titanium nitride (001)/indium tantalate (010) | ML-r2SCAN+rVV10 with HSE06 band edges | n-type Schottky barrier height: 1.12 eV
Ta14S29 [Cm] | ML-hybrid DFT (HSE06) | predicted band-gap energy: 0.00 eV
cobalt aluminide (110)/gallium phosphate (011̄2) | ML-r2SCAN+rVV10 (remark: this method failed a lab check) | separation work: 1.15 J/m²
Zn2Ge7O16 [P-4b2] | ML-DFT (r2SCAN) | incompressibility: 166 GPa